Q: What does ML-DFT-r2SCAN give for Tl4Mg8Ca (I4/mmm)?
A: The absorptive part ε2 of the interband dielectric function averaged from 800 to 2500 nm is 57.6.

Task: estimate the ML-DFT-r2SCAN result for Pd2Ni2W (C2/m).
Answer: absorptive part ε2 of the interband dielectric function averaged from 800 to 2500 nm 46.0

Task: estimate the ML-DFT-r2SCAN result for CoZrAg4 (P4/mmm).
Answer: absorptive part ε2 of the interband dielectric function averaged from 800 to 2500 nm 42.7

Q: What does ML-DFT-r2SCAN give for Cu3Sc10CsS8 (P222)?
A: The absorptive part ε2 of the interband dielectric function averaged from 800 to 2500 nm is 23.6.